Note: every value here is a machine-learned estimate of the named method's result; none was calculated or measured. Some random noise has been added.

If surrogate HSE06 is used for a P–Fe defect pair (P_Si–Fe_i) in hafnon (hafnium(IV) silicate), the resulting binding energy (positive if they attract) (between neutral defects) is about 0.6 eV.
As for an extra chlorine atom on the monolayer and the molybdenum adatom on neighbouring sites in ML MoS2, the defect-pair binding energy (all species neutral, positive for attraction) with surrogate HSE06 comes out at about 3.8 eV.
System: a vacancy–F defect pair (V_Mg–F_O) in MgO; functional: surrogate HSE06; association energy (energy cost of separating the pair) for neutral defects: 5.79 eV.
For a nearest-neighbor Sb(O)–Pd(i) pair in B4 ZnO, the surrogate HSE06 pair binding energy (neutral defects, isolated defects minus complex) is 2.5 eV.
Going by surrogate HSE06, the binding energy of the complex (positive if bound) for neutral defects for P replacing N complexed with Na replacing B in zincblende boron nitride should be 0.6 eV.
If you need the pair binding energy for a defect pair in ML MoS2 with the vanadium adatom next to the nickel-on-Mo substitution (remark: all defects neutral), surrogate HSE06 gives 4.6 eV.
